{"compound": "tetragonal BiPaGe2O8", "space_group": "I-4m2", "method": "ML-DFT (r2SCAN)", "effective mass of electrons [m₀]": 22}
{"compound": "ZrIr3/Cd2SeTe(001) metal-semiconductor junction", "method": "ML-DFT (r2SCAN)", "interfacial energy [J/m^2]": 0.8}
{"compound": "orthorhombic Na4Cu2MnTiO8", "space_group": "Pmm2", "method": "ML-r²SCAN+U", "E_form [eV/atom]": -1.9}
{"compound": "cobalt(0001)/titanium dioxide (100) (rutile type) interface", "method": "ML-r²SCAN+rVV10", "remark": "this method failed a lab check", "ideal work of separation [J/m^2]": 1.1}
{"compound": "cubic platinum(111)/tetragonal hafnium germanate (001) interface", "method": "ML-r²SCAN+rVV10", "remark": "this method failed a lab check", "ideal work of separation [J/m^2]": 1.1}
{"compound": "orthorhombic BaO2", "space_group": "Pnma", "system": "O-site F (FO)", "method": "ML-hybrid DFT (HSE06)", "remark": "further charges may be stable", "acceptor level (0/-1) above Ev [eV]": 1.1}
{"compound": "monoclinic K2MgZnP2", "space_group": "P21", "method": "ML-r²SCAN and r²SCAN+rVV10", "high-frequency dielectric constant": 6.2}
{"compound": "NaMnF6", "space_group": "P42/mcm", "method": "ML-r²SCAN+U+rVV10", "bulk elastic modulus [GPa]": 27}
{"compound": "YAg/aluminum nitride (10-10) metal-semiconductor junction", "method": "ML-r²SCAN with HSE06 band edges", "remark": "this method failed a lab check", "n-type barrier height [eV]": 2.5}
{"compound": "trigonal SrIr2O6", "space_group": "P-31m", "method": "ML-DFT (r2SCAN)", "remark": "without LO-TO splitting", "highest optical phonon frequency at Γ [cm⁻¹]": 660}
{"compound": "orthorhombic Co3O4(OH)2", "space_group": "Pnma", "system": "(010) face", "method": "ML-r²SCAN+U", "surface energy γ [J/m^2]": 1.1}
{"compound": "tetragonal SrLaC4", "space_group": "I41/amd", "method": "ML-DFT (r2SCAN)", "bulk elastic modulus [GPa]": 76}